# Approximate values from a learned model for possibly hypothetical materials (not first-principles results)

Ir1 Ru1 Sn1 Y1 (F-43m, No. 216), (110) surface | ML-r2SCAN | surface energy 1.51 J/m^2
Al3 In2 O12 Y3 (Ia-3d, No. 230) | ML-r2SCAN | static dielectric constant 12.0
Al3 Ge1 H3 Se10 Sr2 (I41md, No. 109) | ML-r²SCAN+rVV10 | average electron effective mass 0.80 m_0
Ba1 Br6 Si1 (R-3m, No. 166), (01-12) surface, from the bulk band edges | ML-r2SCAN | ionization potential (IP) 6.86 eV